Estimates for ideal, clean interfaces

We ran estimated r2SCAN+rVV10 on Nb3B4 (001)/B6As (0001) (remark: this method failed a lab check: work of separation) and found that its work of separation per unit area is 3.92 J m⁻². When Sr (10-11)/NiO (100) is calculated with estimated r2SCAN+rVV10 (remark: this method failed a lab check: work of separation), the work of separation per unit area is 0.72 J m⁻². When UO3 (100)/monoclinic Al2O3 (100) is calculated with estimated r2SCAN+rVV10, the work of separation per unit area is 0.61 J m⁻². When Cmcm BaPd(010) on I4/mmm BaO2(110) is calculated with estimated r2SCAN+rVV10 (remark: this method failed a lab check: work of separation), the work of separation per unit area is 0.49 J m⁻². When P63/mmc Hf(10-10) on R-3 Mo3Te4(10-11) is calculated with estimated r2SCAN+rVV10, the work of separation per unit area is 2.33 J m⁻². When Fm-3m Cu(110) on R3m InSe(0001) is calculated with estimated r2SCAN+rVV10 (remark: this method failed a lab check: work of separation), the work of separation per unit area is 0.93 J m⁻². When Co2MnSi (110)/PrHg (100) is calculated with estimated r2SCAN+rVV10, the work of separation per unit area is 3.19 J m⁻². When P63/mmc Tm(0001) on P-3m1 La2O3(0001) is calculated with estimated r2SCAN+rVV10 (remark: this method failed a lab check: work of separation), the work of separation per unit area is 1.77 J m⁻².